Sr2ZnAs2 (P21/m); ML-r2SCAN; electronic permittivity by r2SCAN: 8.9
In2MgRhO6 (P21/c); ML-HSE06; electronic permittivity: 5.69
Y3NbGeAu2O11 (P21); ML-HSE06; electronic permittivity: 4.70
orthorhombic CdLa2O4 (Pnma, no. 62); ML-r2SCAN; electronic permittivity: 4.12
monoclinic LaNb3O9 (P21/m, no. 11); ML-HSE06; electronic permittivity: 4.92
monoclinic Ce2NaS6Tl3 (C2/m, no. 12); ML-HSE06; electronic permittivity: 7.17
triclinic Ag2CaF8V (P-1, no. 2); ML-r2SCAN and HSE06; electronic permittivity: 2.68
orthorhombic Ba3P4Se16Sr3 (P212121, no. 19); ML-HSE06; electronic permittivity: 5.55
Sr3ZnPtO6 (R-3c); ML-HSE06; electronic permittivity: 4.07
orthorhombic Ba2HfN5Re (Imma, no. 74); ML-HSE06; electronic permittivity: 6.66
rhombohedral AuF6Fe (R-3, no. 148); ML-HSE06; electronic permittivity: 3.37
orthorhombic B2SSe2 (Imm2, no. 44); ML-r2SCAN and r2SCAN+rVV10; electronic permittivity: 7.18